Surrogate-model predictions

formula; space group; system; method; remark; result
germanium; -; empty Ge lattice site as a nearest neighbour of an extra N atom between lattice sites; surrogate HSE06; shallow levels aren't counted; location of ε(0/-1) above the valence band edge 0.19 eV
2H-WS2; P63/mmc; Mg on W's site next to Mn on W's site; estimated HSE06; -; binding energy (positive if they attract) (Mg_W(-2) + Mn_W(0) → Mg_W–Mn_W(-2)) 0.8 eV
alpha-Al2O3; R-3c; Hf_Al-Na_Al complex; estimated HSE06; -; binding energy (positive if they attract) (between neutral defects) 6.51 eV
zinc-blende ZnTe; -; C on the Te site paired with a Te vacancy in the -2 charge state; ML-estimated HSE06; -; migration enthalpy 2.2 eV
litharge-type SnO; -; Sr on Sn's site next to interstitial Mn; ML-estimated HSE06; -; binding energy for Sr_Sn(0) + Mn_i(+1) → Sr_Sn–Mn_i(+1) 0.15 eV
wurtzite GaN; P63mc; Cl on N's site next to interstitial Ga; estimated HSE06; -; binding energy in the neutral charge state 0.68 eV
GeO2; P42/mnm; Pd interstitial in the 0 charge state, rutile; ML-estimated r2SCAN; -; migration energy 0.39 eV
crystalline InGaZnO4, with Ga and Zn ordered in rows; -; W on In's site next to interstitial Cr; ML-HSE06; -; binding energy of the complex formed via W_In(+1) + Cr_i(0) → W_In–Cr_i(+1) 0.65 eV
C-type Y2O3; -; W_Y substitution beside a B atom occupying an Y site; ML-estimated HSE06; -; binding energy of the +4 complex 0.18 eV
Hf0.5Zr0.5O2 in hafnia's polar orthorhombic form, with Hf and Zr in alternate (001) planes; -; Ta-on-Zr substitution paired with substitutional Sc on the Hf site at nearest-neighbour distance; ML-predicted HSE06; shallow levels aren't counted; transition level above valence band (-2/-4) 5.34 eV
bulk 2H-WSe2; -; interstitial H atom in the -1 charge state; estimated HSE06; -; activation energy for migration 0.72 eV
HfO2; Pca21; Zr_Hf-F_i complex; surrogate HSE06; -; binding energy associated with Zr_Hf(0) + F_i(-1) → Zr_Hf–F_i(-1) 0.07 eV
HfSiO4; -; interstitial Ag atom with charge +2, zircon-type; ML-estimated HSE06; -; rate-limiting migration barrier 0.32 eV
rhombohedral LaAlO3; -; nearest-neighbour configuration of one Nb atom in place of a host La atom and an extra H atom between lattice sites; ML-HSE06; shallow levels aren't counted; +2/+1 transition level relative to the CBM (downward) 1.84 eV
zinc-blende ZnS; -; nearest-neighbor pair of interstitial Cl and Fe substituting for Zn; ML-predicted HSE06; shallow levels aren't counted; charge transition level (+1/0) below the conduction band minimum 2.42 eV
fluorite CaF2; -; single Sn atom replacing Ca adjacent to the P_Ca substitutional defect; ML-predicted HSE06; -; neutral-state association energy 1.37 eV
orthorhombic Si2N2O; -; complex of C on the Si site and Ti in place of one Si atom; ML-estimated HSE06; -; binding energy, neutral complex from neutral partners 0.45 eV
cubic GaP; -; V_P vacancy paired with a C atom at an interstitial site; ML-predicted HSE06; shallow levels aren't counted; -1/-2 transition level relative to the CBM (downward) 0.28 eV
wurtzite ZnO; -; Ba interstitial, q = +2; surrogate HSE06; -; long-range migration barrier 0.76 eV
anatase TiO2; -; nearest-neighbour configuration of the Al_Ti substitutional defect and Te occupying one O site; ML-predicted HSE06; shallow levels aren't counted; position of the +5/+3 level above the VBM 1.62 eV
β-Ga2O3; -; interstitial P atom with charge +1; ML-estimated r2SCAN; -; migration barrier 0.9 eV
diamond cubic Si; Fd-3m; complex of an extra, interstitial H atom and a K atom at an interstitial site; ML-predicted HSE06; shallow levels aren't counted; transition level above valence band (+2/0) 0.19 eV
4H-SiC; -; nearest-neighbour pair of the V_Si defect and Te at a site normally held by C; surrogate HSE06; shallow levels aren't counted; +1/0 level, VBM-referenced 1.41 eV
zinc-blende GaAs; -; interstitial Li beside a S atom occupying an As site; surrogate HSE06; -; binding energy for all-neutral constituents -0.03 eV
AlAs; F-43m; N(i), q = +1, zinc-blende; ML-estimated HSE06; -; energy barrier for diffusion (excluding formation) 1.77 eV
wurtzite AlN; -; substitutional C on the N site paired with a single N interstitial at nearest-neighbour distance; ML-predicted HSE06; shallow levels aren't counted; 0/-1 charge-state transition energy above the VBM 3.58 eV
A-type La2O3; -; I_O substitution next to an extra, interstitial Co atom; ML-predicted HSE06; -; complex binding energy, I_O(-1) + Co_i(0) → I_O–Co_i(-1) 0.59 eV
SiGe, ordered as zinc blende (the real alloy is random); -; C substituting for Si beside Ag replacing a Si atom; ML-estimated HSE06; -; binding energy (positive if they attract) (Fermi level at the conduction band's bottom) 0.34 eV
quartz (SiO2); P3221; Be substituting for Si next to an extra, interstitial Cu atom; ML-HSE06; shallow levels aren't counted; transition level below conduction band (+1/0) 5.54 eV
beta-Si3N4; P63/m; complex of S substituting for N and one C atom in place of a host N atom at nearest-neighbour separation; surrogate HSE06; -; binding energy of the pair in charge state -2 -0.23 eV
zinc-blende BN; -; Nb atom occupying a B site next to interstitial Cr; ML-estimated HSE06; shallow levels aren't counted; location of ε(-1/-2) above the valence band edge 5.7 eV
InP; F-43m; W migration by the interstitial mechanism, zinc-blende, charge +4; ML-predicted r2SCAN; -; kinetic barrier to long-range diffusion 1.92 eV